At the ML model of a learned potential level, melt-quenched amorphous Al–Si–O–N (20.9 at.% Al, 19.2 at.% Si, 40.1 at.% O and 19.8 at.% N) shows a density ρ of 2.80 g/cm^3.

At the ML-r²SCAN+rVV10 with HSE06 band edges level, HfTe₂/1L-GaTe (remark: this method failed a lab check) shows an n-SBH of 1.28 eV.

At the ML-r²SCAN+rVV10 level, the Fe(110)/Si-terminated W₅Si₃(110) interface (remark: this method failed a lab check) shows a work of interfacial separation per unit area of 3.99 J/m^2.

According to ML-r²SCAN+rVV10, melt-quenched amorphous Ti–Mg–Zr–O (27.9 at.% Ti, 6 at.% Mg, 1.4 at.% Zr and 64.7 at.% O) (remark: a learned potential made the glass) has a Young's modulus (Y) of 125 GPa.

At the ML-DFT-r2SCAN level, rhombohedral BaCa₂Pd₉ (space group No. 166) shows an estimated VBM–CBM gap of 0.00 eV.

According to ML-DFT-r2SCAN, LaTiTaO6 (space group Pna21) has an electronic dielectric constant of 5.25.

At the ML-r²SCAN+rVV10 with HSE06 band edges level, Sr₂ZnN₂(001) [I4/mmm] deposited on CuCrO₂(1-102) [R-3m] shows a valence-band edge of Sr₂ZnN₂ above that of CuCrO₂ of 0.92 eV.

At the ML-DFT-r2SCAN level, β-Ga₂O₃(001) contacted by Sr shows an interfacial energy per unit area (γ_int) of -4.67 J/m^2.

According to ML-DFT-r2SCAN, monoclinic AcLu₃S₆ (space group No. 12) (temperature: 300) has an average LTC at 300 K excluding isotope scattering, from r2SCAN Boltzmann transport calculations of 3.9 W/(m K).

According to ML-DFT-r2SCAN, a neutral C vacancy defect in monoclinic La₃NiC₄ (space group No. 12) (C-rich) has a formation energy E_f of 1.36 eV.

According to ML-DFT-r2SCAN, rhombohedral YbY₂HfSe₆ (space group No. 146) (remark: without LO-TO splitting) has a highest optical phonon frequency at Γ of 223 cm^-1.

At the ML-DFT-r2SCAN level, Na2Mn(NH2)4 (space group P21/c) shows an effective mass of holes of 7.2 m_e.

According to ML-DFT-r2SCAN, rhombohedral Hg₂InLa₃S₈ (space group No. 166) (at 300 K) has a κ_L (isotopically pure) of 1.06 W/(m K).

According to ML-DFT-r2SCAN, Sc2Au2Ba3 (space group Cmcm) has a free-carrier plasma frequency of 1.69 eV.

According to ML-DFT-HSE06, orthorhombic RbZnBr₃ (space group No. 36) has an estimated VBM–CBM gap of 4.77 eV.

According to ML-DFT-r2SCAN, Al₃Sb deposited on SiO₂ (remark: a learned potential made the glass; this method failed a lab check) has an effective work function of 3.99 eV.

According to ML-r²SCAN with HSE06 band edges, Sb-site C in rhombohedral NaSbF₆ (space group No. 148) (in the growth that favours it most) (remark: further charges may be stable) has a defect formation enthalpy with the Fermi energy at midgap of 1.96 eV.

At the ML-HSE06 + spin-orbit coupling level, AlAs0.875P0.125/GaAs0.9375P0.0625 on GaAs(001) (remark: this method failed a lab check) shows a valence-band edge of AlAs₀.₈₇₅P₀.₁₂₅ above that of GaAs₀.₉₃₇₅P₀.₀₆₂₅ of -0.62 eV.

According to ML-DFT-r2SCAN, Cu2Ga2TeSe3 (space group R-3m) (remark: without LO-TO splitting) has a highest optical phonon frequency at Γ of 246 cm^-1.

According to ML-r²SCAN+rVV10, amorphous Ga91Zr9 oxide (remark: a learned potential made the glass) has a density ρ of 5.26 g/cm^3.

At the ML-HSE06 + spin-orbit coupling level, an Al₀.₁₂₅Ga₀.₈₇₅P₀.₆₈₇₅Sb₀.₃₁₂₅/InₓGa₁₋ₓP (x = 0.6875) heterostructure grown on Al₀.₈₁₂₅Ga₀.₁₈₇₅P(001) (remark: this method failed a lab check) shows a conduction-band edge of In₀.₆₈₇₅Ga₀.₃₁₂₅P above that of Al₀.₁₂₅Ga₀.₈₇₅P₀.₆₈₇₅Sb₀.₃₁₂₅ of -0.09 eV.

According to ML-DFT-r2SCAN, orthorhombic Cs₄K₄CuGe₃Sb₅ (space group No. 65) has an effective mass of holes of 1.69 m_e.

According to an ML model of the study of adsorption in HSE06+D4 (starting from r²SCAN's structures), a tetragonal CeMnSi(001) slab (space group No. 129) has a CO adsorption energy (HSE06+D4) of -1.79 eV.

At the ML-r²SCAN+rVV10 level, orthorhombic Sr₂Au₂In (space group No. 71) shows a free-carrier plasma frequency of 4.27 eV.

According to ML-r²SCAN+rVV10, I4/mmm Sr3Ti2O7(001) on Cc Ga2Se3(010) (remark: this method failed a lab check) has an interface separation energy of 0.91 J/m^2.

According to ML-HSE06 with spin-orbit coupling, tetragonal Si₂Ge₃SeS₆ (space group No. 123) has an estimated VBM–CBM gap of 1.05 eV.

According to ML-r²SCAN+rVV10, Sr5Mg2Hg3Mo10O40 (space group I-4) has a m_e* of 2.36 m_e.

According to ML-r²SCAN+rVV10 with HSE06 band edges, a Mg-on-Te antisite in orthorhombic MgCrTeO₆ (space group No. 18) (in the growth that favours it most) (remark: further charges may be stable) has a defect formation enthalpy with the Fermi energy at midgap of 3.68 eV.

At the ML-r²SCAN+U level, triclinic MgTlSnHF₈ (space group No. 2) shows an elastic shear modulus of 17.5 GPa.

According to ML-DFT-r2SCAN, tetragonal Ta₁₁Al₆B₇ (space group No. 123) has a free-carrier plasma frequency of 2.82 eV.

At the ML-DFT-r2SCAN level, CsKNb2Sb2O11 (space group C2/m) shows a m_e* of 1.19 m_e.

At the ML-DFT-r2SCAN level, W with Re in solid solution (700 K) shows a segregation free energy at grain boundaries (ΔF_seg) of -0.55 eV.